Rough figures, taken from calculations and perturbed at random.

The approximate r²SCAN+rVV10 with HSE06 band edges prediction for the band offset CBM(K3P) − CBM(Bi2O2Se) of P63/mmc K3P(10-10) on I4/mmm Bi2O2Se(112) is about 0.6 eV.
Method: approximate r²SCAN+rVV10; property: interface separation energy; structure: Ag(001) on Ta-ended Ta2B(001) (CuAl2 structure); value: 2.90 J/m².
For the binding energy of the complex (> 0 is attractive) for EF at the CBM of the complex formed by a substitutional P impurity and a substitutional P impurity in cubic diamond (carbon) (remark: P_C–P_C(-2) has rearranged away from the named sites; the host may rearrange around P_C–P_C(-2)), approximate hybrid DFT (HSE06) yields 3.55 eV.
Property: band offset CBM(PbZr0.75Sn0.25O3) − CBM(YLuO3); system: YLuO3/PbZr0.75Sn0.25O3 on YLuO3(001) (remark: this method failed a lab check: barrier for electrons); approximate dielectric-dependent hybrid + spin-orbit coupling value: about -2.62 eV.
According to approximate hybrid DFT (HSE06), the migration barrier in all three dimensions for Ar diffusing interstitially in bixbyite diindium trioxide (charge state 0) equals about 2.4 eV.
Next is Nb on Zr's site in monoclinic ZrO2 (P21/c), where approximate hybrid DFT (HSE06) puts the (1+/0) level's depth below the conduction band minimum at 1.36 eV.
We consider the complex formed by an O vacancy and an O vacancy in rutile titanium(IV) oxide (remark: sensitive to the host's soft mode; v_O–v_O(+4) may not be converged), for which the approximate hybrid DFT (HSE06) metastable (4+/3+) level's depth below the conduction band minimum is 0.4 eV.
The predicted binding energy of the complex (> 0 is attractive) for neutral defects for the complex formed by Al incorporated on the Zr sublattice and Si incorporated on the Hf sublattice in ordered Hf0.5Zr0.5O2 (Pc, no. 7, an ordered alloy), using approximate hybrid DFT (HSE06), is 0.77 eV.
Density functional theory with approximate hybrid DFT (HSE06) puts the metastable (3+/2+) level relative to the valence band maximum for the complex formed by an O vacancy and a H interstitial defect in corundum (aluminum(III) oxide) at 3.82 eV.
When the AlGaAs (93.75% Al)–InAlP (62.5% In) heterointerface, coherently strained to (001)-oriented GaAs is treated with approximate HSE06 + spin-orbit coupling, the band offset VBM(Al0.9375Ga0.0625As) − VBM(In0.625Al0.375P) is about -0.03 eV.
According to approximate hybrid DFT (HSE06), the relative energy when substituting for Si in the first Si atomic layer (main interface site = 0) for Si0.5Ge0.5 on (111) Si with Bi substitution for either Ge or Si at the interface (1.95×10¹⁴ per cm²) (remark: the alloy is an ordered stand-in) equals about 0.01 eV.
The approximate hybrid DFT (HSE06) energy barrier for migration along [0 0 1] for He diffusing interstitially in rutile germanium(IV) oxide (charge state 0) is 0.50 eV.
The (1-/3-) level relative to the valence band maximum for the complex formed by Sr incorporated on the Hf sublattice and a H interstitial defect in baddeleyite-type hafnium(IV) oxide, according to approximate DFT (r2SCAN), is 3.7 eV.
Within approximate r²SCAN+rVV10 with HSE06 band edges, the band offset VBM(MoSe2) − VBM(HfSSe) for the HfSSe/MoSe2 vdW heterojunction (remark: this method failed a lab check: barrier for holes) comes to about 0.12 eV.
The approximate DFT (r2SCAN) value of the energy barrier for migration along [0 1 1] for diffusion of the Ru(Ti)-V(Ti) complex in C54 titanium disilicide is about 3.9 eV.
For reference, the approximate hybrid DFT (HSE06) metastable (2+/1+) level relative to the valence band maximum for the complex formed by F incorporated on the C sublattice and Ti incorporated on the Si sublattice in 4H-carborundum is about 1.21 eV.
The approximate r²SCAN (VASP, relaxed) number for the energy of segregation from the bulk of Si0.5Ge0.5 contacted by amorphous Ti0.50(Si,Ge)0.50 (sample 1) with Ga in place of Ge at site 4 of plane 4 (neighboring atoms: 2 Ge, 2 Si) is -0.62 eV.
The predicted solute-vacancy binding energy (positive = attractive) for diffusion of the Sn(Ir)-V(Ir) complex in fcc iridium, using approximate DFT (r2SCAN), is about 0.5 eV.
